* Co3TiMnLu(0001) surface [P3m1]: ML-r²SCAN adsorption energy of H by r2SCAN -0.8 eV
* Be2SnSiAs4 [I-4], As vacancy: ML-DD-RSH-CAM (remark: further charges may be stable) transition level above valence band (+1/0) 0.5 eV
* Cd2ZnSe2S [Cmc21], N on Se's site, in the growth that favours it most: ML-r2SCAN+rVV10 with HSE06 band edges (remark: further charges may be stable) formation energy with Fermi level in mid gap 2.7 eV
* non-crystalline Te-Sn-Ge (22 at.% Sn and 6 at.% Ge, balance Te): ML-r²SCAN (remark: a learned potential made the glass) static dielectric constant 40
* CsCuH2 [R-3m]: ML-r²SCAN (remark: without LO-TO splitting) top optical phonon 1538 cm⁻¹
* K3LiMo2O8 [P-3m1]: ML-r²SCAN hole mass 6 m_e
* PtNiDyO4 [C2]: ML-r2SCAN+U (remark: without LO-TO splitting) top optical phonon 664 cm⁻¹
* Pca21 HfO2(100) on Ia-3 Lu2O3(110): ML-r2SCAN+rVV10 (remark: this method failed a lab check) work of separation 2.3 J/m²